Machine-learning estimates, not calculations

compound; space group; system; method; remark; result
HfZrO4; Pc, monoclinic; complex of substitutional germanium on the hafnium site and substitutional lanthanum on the zirconium site, modeled as an ordered alloy; surrogate HSE; shallow levels aren't counted; ε(0/-1) − E_v 0.98 eV
GaSb-I; -; complex of substitutional zinc on the gallium site and interstitial nitrogen; ML-predicted HSE; shallow levels aren't counted; ε(0/-2) − E_v 0.51 eV
Ge-I; -; complex of substitutional boron and interstitial vanadium; ML-predicted HSE; shallow levels aren't counted; ε(+1/0) − E_v 0.5 eV
sinoite (Si2N2O); -; complex of substitutional fluorine on the nitrogen site and substitutional antimony on the silicon site; ML-estimated HSE; shallow levels aren't counted; ε(+3/+1) − E_v 1.19 eV
beta-Si3N4; -; complex of interstitial lithium and interstitial sodium; ML-estimated HSE; shallow levels aren't counted; ε(0/-2) − E_v 5.53 eV
4H-SiC; P6_3mc, hexagonal; complex of substitutional oxygen on the silicon site and substitutional zinc on the silicon site; estimated HSE; shallow levels aren't counted; ε(+1/0) − E_v 0.32 eV
wurtzite ZnO; P63mc; P on O's site next to Sr on Zn's site; ML-HSE; shallow levels aren't counted; ε(+5/+3) − E_v 0.38 eV
o-HfO2; Pca2_1, orthorhombic; complex of an oxygen vacancy defect and interstitial nitrogen; ML-estimated HSE; shallow levels aren't counted; ε(+1/0) − E_v 4.21 eV
InGaZnO4; P2/m, monoclinic; complex of substitutional beryllium on the gallium site and substitutional tellurium on the oxygen site, modeled as an ordered alloy; ML-HSE; shallow levels aren't counted; ε(+4/+3) − E_v 0.25 eV
diamond cubic Si; Fd-3m; K on Si's site next to interstitial O; ML-predicted HSE; shallow levels aren't counted; ε(0/-1) − E_v 0.75 eV
β-Ga2O3; -; complex of substitutional potassium on the gallium site and interstitial iron; ML-HSE; shallow levels aren't counted; ε(+2/+1) − E_v 0.66 eV
wurtzite GaN; P63mc; Sc on Ga's site next to Ti on Ga's site; estimated HSE; shallow levels aren't counted; ε(+1/0) − E_v 2.85 eV